Surrogate-model predictions

We ran ML-predicted r²SCAN+rVV10 on Pa-3 PdSb2(100) on Cmcm TaB(010) and found that its ideal work of separation (W_sep) is 3.1 J m-2.
When a cubic TmTl(111)/trigonal SiTe2(0001) junction is calculated with ML-predicted r²SCAN+rVV10, the ideal work of separation (W_sep) is 1.98 J m-2.
When an orthorhombic TiGe2(010)/cubic CeO2(111) junction is calculated with ML-predicted r²SCAN+rVV10 (remark: this method failed a lab check: work of separation), the ideal work of separation (W_sep) is 1.45 J m-2.
We ran ML-predicted r²SCAN+rVV10 on a tetragonal FePt(100)/tetragonal Nb4N5(001) junction and found that its ideal work of separation (W_sep) is 2.82 J m-2.
We ran ML-predicted r²SCAN+rVV10 on a cubic Ti3AlC(110)/hexagonal VB2(10-11) junction and found that its ideal work of separation (W_sep) is 4.56 J m-2.
We ran ML-predicted r²SCAN+rVV10 on a cubic YMg(111)/monoclinic TaTe2(20-1) junction and found that its ideal work of separation (W_sep) is 1.68 J m-2.
We ran ML-predicted r²SCAN+rVV10 on the Cu(111)/RhSi(110) interface (remark: this method has passed no lab check, and failed one on pairs that react) and found that its separation work is 3.09 J m-2.
When Pbcn FeAl3Si2(001) on Fm-3m SnF3(110) is calculated with ML-predicted r²SCAN+rVV10 (remark: this method failed a lab check: work of separation), the ideal work of separation (W_sep) is 2.13 J m-2.
We ran ML-predicted r²SCAN+rVV10 on a cubic Pb(111)/orthorhombic HfSi2(010) junction and found that its ideal work of separation (W_sep) is 1.99 J m-2.
We ran ML-predicted r²SCAN+rVV10 on a cubic PrCd(100)/cubic LuIr2(111) junction and found that its ideal work of separation (W_sep) is 3.83 J m-2.
When a cubic Mg2Ge(110)/cubic ZnTe(110) junction is calculated with ML-predicted r²SCAN+rVV10, the ideal work of separation (W_sep) is 1.35 J m-2.
When the Cd(0001)/Si-terminated W5Si3(110) interface is calculated with ML-predicted r²SCAN+rVV10 (remark: this method has passed no lab check, and failed one on pairs that react), the separation work is 1.37 J m-2.
We ran ML-predicted r²SCAN+rVV10 on a hexagonal Co(0001)/cubic PdAs2(110) junction and found that its ideal work of separation (W_sep) is 2.45 J m-2.
We ran ML-predicted r²SCAN+rVV10 on I-4 BAsO4(100) on Im-3 IrSb3(110) and found that its ideal work of separation (W_sep) is 0.62 J m-2.
We ran ML-predicted r²SCAN+rVV10 on Pm-3m ScPt3(100) on Pa-3 PtP2(100) (remark: this method failed a lab check: work of separation) and found that its ideal work of separation (W_sep) is 3.76 J m-2.
We ran ML-predicted r²SCAN+rVV10 on an orthorhombic ZrGe(010)/orthorhombic PtSi(101) junction and found that its ideal work of separation (W_sep) is 2.63 J m-2.